In place of calculations or measurements, all entries below give a machine-learned model's estimate of what the named method would yield. Some random noise has been added.

The pairwise binding energy that estimated HSE06 assigns to a pair of adjacent defects in Si comprising Ti substituting for Si and Ru substituting for Si (remark: all defects neutral) is 1.09 eV.
Method: estimated HSE06; property: interstitial-to-cluster binding energy; structure: Cl at an interstitial site bound to a dopant-vacancy complex of composition Sn4V in silicon (remark: all defects neutral); value: about 2.0 eV.
Using estimated r2SCAN, we find that the bulk-to-interface segregation energy for Pd at an interstitial site at the interface of Li on Si(001) (remark: an idealized interface) is about -2.0 eV.
The predicted pair binding energy (neutral charge states, negative if unbound) for orthorhombic Si2N2O containing substitutional Te on the O site and Sb substituting for Si as nearest neighbours, using estimated HSE06, is 0.4 eV.
The defect-pair binding energy that estimated HSE06 assigns to C at an interstitial site and substitutional Cu on the Si site on neighbouring sites in SiGe (remark: all defects neutral) is 1.4 eV.
The estimated r2SCAN number for the work of adhesion (energy per area to part the interface into relaxed surfaces, leaving the impurity where the energy is lower) of Rh(111) on IrO2(110) (rutile structure) with 1.2e15 B atoms per square centimetre where the two meet (remark: not checked against measurements) is about 3.7 J/m2.
The bulk-to-interface segregation energy that estimated r2SCAN assigns to one Zn atom in place of a host Si atom placed at the Ir (fcc)-on-SiGe(110) interface (remark: an idealized interface) is -1.4 eV.
The estimated HSE06 neutral-pair binding energy for the Cu interstitial immediately neighbouring interstitial Zr in 3C-SiC is 1.71 eV.
Entry for a single Ni interstitial at the buried interface of amorphous AlO1.29N0.14-covered Si(001) (remark: an idealized interface; a learned potential made the glass): estimated r2SCAN segregation energy (negative when the best interface site is more stable than a site inside the semiconductor) = 0.02 eV.
We consider the nearest-neighbour pair of substitutional Na on the Zn site and As occupying one O site in ZnO, for which the estimated HSE06 pair dissociation energy (energy needed to split the neutral pair into isolated neutral defects) is about 0.5 eV.
Based on estimated r2SCAN, the interface segregation energy (referenced to the dopant inside the semiconductor, negative if the best interface site attracts it) for the Sc_i defect located at the Ge(110)/Y3Si5 boundary (remark: an idealized interface) is estimated at about -3.02 eV.
In the case of In(101) on B-ended CuAl2-type Mo2B(001) with a sheet density of 1.2e15 C atoms per cm² trapped beneath the film (remark: not checked against measurements), the relaxed separation energy per unit area from estimated r2SCAN is about 0.68 J/m2.
Entry for a defect pair in silicon with the Ag-on-Si substitution next to Ge occupying one Si site: estimated HSE06 pair stabilization energy (energy saved by combining two neutral defects into a neutral complex) = -0.2 eV.
The estimated r2SCAN functional places the relaxed separation energy per unit area for anti-rutile-type Ti2N(111) coated with Ta(110), with 0.62 ML of Si at the boundary (remark: not checked against measurements) at 2.32 J/m2.
The estimated r2SCAN+rVV10 relaxed work of adhesion for an overlayer of Ca(001) on WC-ended W2C(110) (ζ-Fe2N structure) with 1/2 ML of S at the buried interface (remark: this method has passed no lab check, and failed one on pairs that react) is 2.7 J/m2.
The short answer is that the estimated HSE06 pair binding energy (neutral charge states, negative if unbound) for the 1NN complex of an extra Mo atom between lattice sites with an extra Ag atom between lattice sites in silicon is about 0.29 eV.
The entry for substitutional Be on the Si site as a nearest neighbour of one Be atom in place of a host Ge atom in SiGe (F-43m) (remark: all defects neutral) records the estimated HSE06 binding energy as about 0.51 eV.
Next is interstitial Li at an interface site in the Nb3Au/SiGe(001) stack (remark: an idealized interface), where estimated r2SCAN puts the dopant segregation energy (best interface site relative to the semiconductor interior, negative if the interface is preferred) at -0.2 eV.
